Ca4GaNbO8 [F222] by ML-r²SCAN => effective mass of electrons 1.76 m_e
TlMnInCl4 [P21/m] by ML-r2SCAN+U => effective mass of electrons 0.97 m_e
Na2Cu2ZrS4 [C2/m] by ML-r²SCAN => effective mass of electrons 0.57 m_e
KLuS2 [P63/mmc] by ML-r2SCAN+rVV10 => effective mass of electrons 0.57 m_e
BaLaNiRuO6 [P4/nmm] by ML-r2SCAN+U => effective mass of electrons 5.1 m_e
CaFe2(NbO4)2 [C2/c] by ML-r2SCAN+U => effective mass of electrons 6.2 m_e
C13H10ClNO2 [P-1] by ML-r2SCAN+rVV10 => effective mass of electrons 6.9 m_e
Ba12Al14O33 [P1] by ML-r²SCAN => effective mass of electrons 0.51 m_e
CdFeAsS [R3m] by ML-r2SCAN+rVV10, without spin-orbit coupling, over all directions => effective mass of electrons 2.56 m_e
TiGe2F8 [C2/m] by ML-r2SCAN+rVV10 => effective mass of electrons 15.7 m_e
Si2SbSe4 [P4/nnc] by ML-r2SCAN+rVV10 => effective mass of electrons 0.53 m_e
Mg2PSe [Cmmm] by ML-HSE06+SOC => effective mass of electrons 0.35 m_e